According to ML-DFT-r2SCAN, Ta3Mn6Nb5Mo [P4/mmm] has a plasma energy of 4.56 eV.
At the ML-r²SCAN with HSE06 band edges level, fluorine replacing oxygen (F(O)) in Sr3MgPtO6 [R-3c] (remark: further charges may be stable) shows a (+/0) thermodynamic transition level above the valence band edge of 2.15 eV.
According to ML-r²SCAN+rVV10 with HSE06 band edges, a film of Y5Si3(10-10) on tetragonal zirconia(100), fit 2 (remark: this method failed a lab check) has a φ_Bn of 1.01 eV.
According to ML-DFT-r2SCAN, HfMg3NbN5 [P2_1/c] has a predicted energy band gap of 1.21 eV.
At the ML model of a dielectric-dependent hybrid+SOC level, PbSn0.5Ti0.5O3/KNb0.25Sb0.75O3 on KNb0.25Sb0.75O3(001) (remark: this method failed a lab check) shows a barrier height for electrons going from PbSn0.5Ti0.5O3 to KNb0.25Sb0.75O3 of -1.28 eV.
At the ML-DFT-r2SCAN level, the NaSr3SbO6 (11-20) surface [R-3c] (from the bulk band edges) shows a VBM depth below vacuum of 4.04 eV.
According to an ML model of a dielectric-dependent hybrid+SOC, Na0.5Ag0.5SbO3/lead titanate (substrate: BaTiO3(001)) (remark: this method failed a lab check) has a barrier height for holes going from Na0.5Ag0.5SbO3 to PbTiO3 of -0.63 eV.
At the ML-r²SCAN+rVV10 with HSE06 band edges level, a film of PdCoO2(0001) on disilicon dinitride oxide (010), fit 3 (remark: this method failed a lab check) shows a φ_Bn of 4.36 eV.
At the ML-DFT-r2SCAN level, Ag9Au2Zn [P4/mmm] shows a plasma energy of 7.86 eV.
According to ML-DFT-r2SCAN, K2CdP2O7 [C2/c] has a CBM effective mass of 0.53 m_e.
At the ML-DFT-r2SCAN level, Ta5Se4 [I4/m] shows a shear modulus G of 59 GPa.
According to ML-DFT-r2SCAN, LaSnPO2 [P3m1] has a K_0 of 102 GPa.
At the ML-r²SCAN with HSE06 band edges level, thulium replacing calcium (Tm(Ca)) in CaGa2O4 [Pna2_1] (growth conditions giving the lowest defect formation energy) (remark: further charges may be stable) shows a midgap formation energy of -0.85 eV.
According to ML-DFT-r2SCAN, Pd6In2B [Fm-3m] has an average linear thermal expansivity at T = 300 K of 14.2 10⁻⁶/K.
At the ML-HSE06+SOC level, ZnS0.5625Te0.4375/Hg0.5625Zn0.4375Se on GaAs(001) (remark: this method failed a lab check) shows a barrier height for electrons going from ZnS0.5625Te0.4375 to Hg0.5625Zn0.4375Se of -1.51 eV.
According to ML-DFT-r2SCAN, the (021) surface of Y2CoSi3 [Fmmm] has a γ_surf of 1.52 J m-2.